These calculated values have been blurred a little, so none is exact

- diamond cubic silicon, bismuth-hydrogen pair (Bi_Si–H_i): approximate HSE06 hybrid DFT pairing energy (neutral pair from neutral constituents, energy released on pairing) 1.43 eV
- HfO2 (Pca21), La on Hf's site next to N on O's site: approximate HSE06 hybrid DFT pairing energy (n-type limit, E_F = E_c, energy released on pairing) -0.12 eV
- monoclinic zirconia (P21/c), hafnium-silicon pair (Hf_Zr–Si_Zr): approximate HSE06 hybrid DFT pairing energy (Hf_Zr^0 + Si_Zr^- → (Hf_Zr-Si_Zr)^-, energy released on pairing) -0.15 eV
- α-quartz SiO2 (P3221), Mg on Si's site next to Mg on Si's site: approximate HSE06 hybrid DFT (remark: Mg_Si–Mg_Si can rearrange into a lower defect; the host may rearrange around Mg_Si(0)) pairing energy (Mg_Si^- + Mg_Si^0 → (Mg_Si-Mg_Si)^-, energy released on pairing) 2.98 eV
- corundum (alumina), carbon-nitrogen pair (C_O–N_O): approximate HSE06 hybrid DFT pairing energy (neutral pair from neutral constituents, energy released on pairing) 2.34 eV